| compound | symmetry | case | method | energy to exchange two nearby atoms [eV] |
|---|---|---|---|---|
| TiSeO4 | Pna21 | Ti–Se exchange defect, charge: 0 | ML-r2SCAN | 1.57 |
| Sr2MgBN3 | P4/mmm | Mg–Sr exchange defect, charge: 0 | ML-r2SCAN | 2.42 |